A fitted model's guesses for real and hypothetical materials

Q: What does ML-r2SCAN+U and PBEsol+U give for Sc$_3$(IO$_4$)$_2$ [P2$_1$/c]?
A: The static dielectric constant is 16.9.

Task: estimate the ML-r2SCAN result for Ba$_3$SrHf$_8$ZnN$_{14}$ [C2/m].
Answer: static dielectric constant 62.4

Q: What does ML-r2SCAN give for CsGeSe$_3$ [R$\bar{3}$]?
A: The static dielectric constant is 8.2.

Task: estimate the ML-r2SCAN result for Na$_4$Mg$_3$Ti$_6$Ga$_3$IO$_{21}$ [P$\bar{4}$3n].
Answer: static dielectric constant 14.1

Task: estimate the ML-r2SCAN result for Ca$_2$Zr$_3$O$_8$ [C2/m].
Answer: static dielectric constant 17.2

Q: What does ML-r2SCAN give for GaNbO$_4$ [Pbcn]?
A: The static dielectric constant is 51.5.

Q: What does ML-r2SCAN and r2SCAN+rVV10 give for CdZn3Se4 [Amm2]?
A: The static dielectric constant is 9.5.

Task: estimate the ML-r2SCAN result for Sr$_3$Hf$_2$ZrN$_6$ [P6$_3$mc].
Answer: static dielectric constant 64.4